Note: every value here is a machine-learned estimate of the named method's result; none was calculated or measured. Some random noise has been added.

When one tantalum atom in an interstitial position bound to the SeV complex in diamond-cubic Ge (remark: all defects neutral) is treated with ML-predicted hybrid DFT (HSE06), the stepwise interstitial binding energy is 2.82 eV.
For reference, the ML-predicted hybrid DFT (HSE06) stepwise interstitial binding energy for one sulfur atom in an interstitial position added to a complex of one vacancy and three P on adjoining lattice sites in Ge (germanium) (remark: all defects neutral) is 2.1 eV.
Going by ML-predicted hybrid DFT (HSE06), the binding energy for neutral pair from neutral constituents (positive means attraction) for the Zr_i–Sr_Ge center in germanium (Ge) should be about 2.57 eV.
Based on ML-predicted DFT (r2SCAN), the relaxed separation work (lower of the values for leaving the impurity on the film or on the substrate) for In (101) on TiSi-terminated Ti5Si3 (10-11) with a sheet density of 1.4e15 nitrogen atoms per cm² trapped beneath the film (remark: not checked against measurements) is estimated at 0.8 J/m^2.
The table lists the ML-predicted hybrid DFT (HSE06) total vacancy-dopant binding energy for the dopant-decorated vacancy C4V in diamond cubic Si (Fd-3m) (remark: all defects neutral) as 1.7 eV.
With ML-predicted hybrid DFT (HSE06), the binding energy for neutral defects (positive means attraction) for Mg on Ge's site next to interstitial Li in zinc-blende SiGe (F-43m, an ordered alloy) is 1.9 eV.
Checked the ML-predicted hybrid DFT (HSE06) association energy for neutral pair from neutral constituents (positive means attraction) for the Te_O-Li_Ga associate in InGaZnO4 (P2/m, no. 10, an ordered alloy) and got 2.7 eV.
